ML-r2SCAN+rVV10 predicts that a Mo(100) contact to ML GeS has an ideal work of separation (unrelaxed) of 5.1 J/m^2. ML-r2SCAN+rVV10 gives monolayer MoSe2 on CoSi2(111) an ideal work of separation (unrelaxed) of 0.4 J/m^2. ML-r2SCAN+rVV10 gives an As(01$\bar{1}$2) contact to ML SnO an ideal work of separation (unrelaxed) of 0.3 J/m^2. ML-r2SCAN+rVV10 predicts that an IrTe$_2$ contact to ML PdSe$_2$ has an ideal work of separation (unrelaxed) of 0.3 J/m^2. ML-r2SCAN+rVV10 predicts that a Ni(111) contact to ML MoTe$_2$ has an ideal work of separation (unrelaxed) of 1.4 J/m^2. ML-r2SCAN+rVV10 predicts that a Pd(110) contact to ML InSe has an ideal work of separation (unrelaxed) of 1.4 J/m^2. ML-r2SCAN+rVV10 predicts that a Pt$_3$Sn(111) contact to ML BiOCl has an ideal work of separation (unrelaxed) of 0.3 J/m^2. ML-r2SCAN+rVV10 gives a Cu(110) contact to ML α-In$_2$Se$_3$ (octahedral In down) an ideal work of separation (unrelaxed) of 1.4 J/m^2. ML-r2SCAN+rVV10 gives a graphite contact to ML BiOBr an ideal work of separation (unrelaxed) of 0.3 J/m^2. ML-r2SCAN+rVV10 gives an In(101) contact to ML MoS$_2$ an ideal work of separation (unrelaxed) of 0.5 J/m^2. ML-r2SCAN+rVV10 gives a 1T-TaS$_2$ contact to ML WSe$_2$ an ideal work of separation (unrelaxed) of 0.3 J/m^2. ML-r2SCAN+rVV10 gives a Pd(100) contact to ML MoTe$_2$ an ideal work of separation (unrelaxed) of 1.7 J/m^2. ML-r2SCAN+rVV10 gives a graphite contact to ML InSe an ideal work of separation (unrelaxed) of 0.3 J/m^2. ML-r2SCAN+rVV10 predicts that a Co(10$\bar{1}$0) contact to ML WSi$_2$N$_4$ has an ideal work of separation (unrelaxed) of 0.5 J/m^2. ML-r2SCAN+rVV10 gives an In(001) contact to ML MoSSe (S side down) an ideal work of separation (unrelaxed) of 0.5 J/m^2. ML-r2SCAN+rVV10 predicts that an Os(0001) contact to ML HfS$_2$ has an ideal work of separation (unrelaxed) of 1.4 J/m^2. ML-r2SCAN+rVV10 predicts that a Re(10$\bar{1}$0) contact to ML TiS$_3$ has an ideal work of separation (unrelaxed) of 5.1 J/m^2. ML-r2SCAN+rVV10 predicts that a Rh(111) contact to ML PdSe$_2$ has an ideal work of separation (unrelaxed) of 2.7 J/m^2. ML-r2SCAN+rVV10 predicts that a Rh(100) contact to ML WS$_2$ has an ideal work of separation (unrelaxed) of 1.7 J/m^2. ML-r2SCAN+rVV10 predicts that monolayer HfS2 on Rh(100) has an ideal work of separation (unrelaxed) of 2.0 J/m^2. ML-r2SCAN+rVV10 predicts that a Sb(0001) contact to ML ZrSe$_2$ has an ideal work of separation (unrelaxed) of 0.3 J/m^2. ML-r2SCAN+rVV10 gives an AuIn$_2$(111) contact to ML GaS an ideal work of separation (unrelaxed) of 0.3 J/m^2. ML-r2SCAN+rVV10 predicts that a Cd(0001) contact to ML HfSe$_2$ has an ideal work of separation (unrelaxed) of 0.5 J/m^2. ML-r2SCAN+rVV10 predicts that an AuAl$_2$(111) contact to ML GaS has an ideal work of separation (unrelaxed) of 0.3 J/m^2. ML-r2SCAN+rVV10 predicts that a Ti(11$\bar{2}$0) contact to ML WSe$_2$ has an ideal work of separation (unrelaxed) of 1.7 J/m^2. ML-r2SCAN+rVV10 predicts that monolayer SnS on Ti(0001) has an ideal work of separation (unrelaxed) of 5.0 J/m^2. ML-r2SCAN+rVV10 predicts that a Mo(110) contact to ML HfS$_2$ has an ideal work of separation (unrelaxed) of 2.1 J/m^2. ML-r2SCAN+rVV10 predicts that monolayer GaTe on Co(10-10) has an ideal work of separation (unrelaxed) of 1.0 J/m^2. ML-r2SCAN+rVV10 gives an AuIn$_2$(111) contact to ML antimonene an ideal work of separation (unrelaxed) of 0.6 J/m^2. ML-r2SCAN+rVV10 gives an Os(10$\bar{1}$0) contact to ML Sb$_2$Te$_3$ an ideal work of separation (unrelaxed) of 3.4 J/m^2. ML-r2SCAN+rVV10 predicts that monolayer GaTe on ZrC(100) has an ideal work of separation (unrelaxed) of 0.4 J/m^2. ML-r2SCAN+rVV10 predicts that monolayer ZrNCl on As(0001) has an ideal work of separation (unrelaxed) of 0.2 J/m^2.